Estimates for ideal, clean interfaces

surrogate r2SCAN+rVV10 run on Pnma Nb2C(100) on I41/a SrMoO4(101) (remark: this method failed a lab check: work of separation) finished: W_sep = 1.8 J/m²
surrogate r2SCAN+rVV10 run on PtGe₂(110)/PbClF(001) stack (remark: this method failed a lab check: work of separation) finished: W_sep = 0.3 J/m²
surrogate r2SCAN+rVV10 run on Ru₂Si(001)/VB(111) stack finished: W_sep = 4.7 J/m²
surrogate r2SCAN+rVV10 run on Fe₃Al(111)/TaSe₃(001) stack finished: W_sep = 2.1 J/m²
surrogate r2SCAN+rVV10 run on Sr-ended SrSnO₃(010)–Co(0001) interface (remark: this method failed a lab check: a work of adhesion's change between two substrates) finished: W_sep = 1.1 J/m²
surrogate r2SCAN+rVV10 run on CaO(110)–Nb(110) interface (remark: this method failed a lab check: a work of adhesion's change between two substrates) finished: W_sep = 1.8 J/m²
surrogate r2SCAN+rVV10 run on C2/m TaAs2(20-1) on P213 PtAl(110) finished: W_sep = 2.3 J/m²
surrogate r2SCAN+rVV10 run on BaB₂Se₆(001)/AgGaS₂(101) stack finished: W_sep = 0.3 J/m²
surrogate r2SCAN+rVV10 run on ZnTe(110)/CaCl₂(110) stack finished: W_sep = 0.3 J/m²
surrogate r2SCAN+rVV10 run on TiO(201)/InAs(110) stack (remark: this method failed a lab check: work of separation) finished: W_sep = 1.6 J/m²
surrogate r2SCAN+rVV10 run on Al(100)/InGaN₂(010) [wurtzite (10-10)] stack (remark: this method failed a lab check: work of separation) finished: W_sep = 2.3 J/m²
surrogate r2SCAN+rVV10 run on Pm-3m HoTl(110) on I4/mcm Cr5B3(001) finished: W_sep = 3.6 J/m²
surrogate r2SCAN+rVV10 run on Mo(111)/RbSmO₂(101̄4) stack (remark: this method failed a lab check: work of separation) finished: W_sep = 1.5 J/m²
surrogate r2SCAN+rVV10 run on cubic HfO₂(110)/ScAlO₃(001) stack finished: W_sep = 2.3 J/m²
surrogate r2SCAN+rVV10 run on P63/mmc Cd(0001) on P3121 BaZnO2(10-10) (remark: this method failed a lab check: work of separation) finished: W_sep = 0.8 J/m²
surrogate r2SCAN+rVV10 run on I4/mcm CuAl2(110) on I4/mmm TiAl3(101) finished: W_sep = 2.9 J/m²
surrogate r2SCAN+rVV10 run on Im-3m V(110) on Fm-3m Pt(111) finished: W_sep = 6.7 J/m²
surrogate r2SCAN+rVV10 run on LiCl(001)–Ru(0001) interface (remark: this method failed a lab check: a work of adhesion's change between two substrates) finished: W_sep = 0.5 J/m²
surrogate r2SCAN+rVV10 run on TiAl₃(112)/Ti₂InN(0001) stack finished: W_sep = 4 J/m²
surrogate r2SCAN+rVV10 run on Im-3m V(100) on Fd-3m YIr2(110) finished: W_sep = 5.1 J/m²
surrogate r2SCAN+rVV10 run on TaN(112̄0) (P6̄m2)/YAlO₃(110) stack (remark: this method failed a lab check: work of separation) finished: W_sep = 2.1 J/m²
surrogate r2SCAN+rVV10 run on Nb₃Sn(110)/LaPd₃(111) stack finished: W_sep = 3.2 J/m²
surrogate r2SCAN+rVV10 run on Bi₂SiO₅(110)/CuInS₂(103) stack finished: W_sep = 0.4 J/m²
surrogate r2SCAN+rVV10 run on CuBS₂(110)/CdSiAs₂(110) stack finished: W_sep = 0.3 J/m²